Estimates, from a fitted model

For each compound: ML-estimated band gap [eV]; ML-estimated room-temperature thermal conductivity [W/m·K]; ML-estimated formation enthalpy per atom [eV/at.]; ML-estimated volume per atom V₀ [Å³]
Al$_{0.03}$Ga$_{0.97}$N = 3.40 61 -0.75 11.48
SnFeCl$_7$ = 2.27 1.5 -1.06 26.2
LuTaS$_4$ = 1.81 2.3 -1.56 21.9
Mg$_{0.02}$Cd$_{0.98}$TiGe$_3$S$_9$ = 2.17 1.1 -0.67 23.4
K$_2$SAg$_6$SeO$_{10}$ = 2.06 0.73 -0.98 15.39
SrY$_2$Al$_4$O$_{10}$ = 6.34 3.8 -3.63 11.16
tetragonal SrY$_{0.15}$La$_{1.85}$S$_2$F$_4$ (space group I4/mmm, #139) = 3.30 1.9 -3.64 18.09
Li$_{0.8}$Rb$_{0.2}$NbO$_3$ = 3.63 2.5 -2.76 11.56
Au$_2$TiSeS$_2$ = 0.86 0.8 -0.62 20.8
Sb$_{0.21}$Bi$_{0.79}$OI = 1.73 0.9 -0.97 24.5
YbTmO$_3$ = 4.45 3.8 -3.88 13.35
Fe$_2$W$_{0.02}$S$_{1.98}$O$_7$ = 3.37 2.9 -1.56 12.01
Tl$_6$SBr$_4$ = 2.08 0.33 -0.74 32.8
cubic Br$_{0.01}$F$_{0.99}$ (space group Fm$\bar{3}$m, #225) = 4.94 2.1 -0.22 14.94
monoclinic FO$_2$RbSe (space group P2$_1$/m, #11) = 4.57 1.0 -1.67 18.91
Gd$_2$K$_2$Sb$_2$Te$_9$ = 0.62 0.67 -0.86 34.3
LaPN$_2$O = 4.74 4.7 -2.06 13.11
SrSc$_{1.8}$Al$_{0.2}$S$_4$ = 2.44 2.0 -2.23 21.4
As$_4$Se$_5$ = 1.89 1.2 -0.15 26.7
KTmSiS4 = 3.53 1.5 -1.64 24.2
K$_2$PdSe$_2$ = 1.45 1.7 -1.00 27.1
CdCs$_2$Se$_2$ = 3.13 0.63 -1.19 38.1
BaCdGeS$_4$ = 3.31 1.1 -1.20 26.2
As$_2$S$_{2.94}$Te$_{0.06}$ = 2.36 1.5 -0.18 24.0
CaCdSnS$_4$ = 2.48 1.2 -1.10 24.7
TaAg3S4 = 2.61 1.0 -0.54 25.0
Si0.06Ge0.94 = 0.78 15 -0.03 22.4
Cs$_4$NbSe$_2$N$_3$O$_{13}$ = 3.47 0.77 -1.30 18.27
Zn$_{0.9}$Mg$_{0.1}$Te = 2.37 4.9 -0.64 28.5
BeZn$_3$SiP$_4$ = 1.95 5.7 -0.42 17.47
Zn$_2$MoSe$_{0.3}$S$_{0.7}$O$_7$ = 4.01 1.7 -1.79 13.84
Zn0.825Co0.275Ga1.8Ge0.1O4 (space group Fd-3m) = 3.74 4.9 -2.09 10.48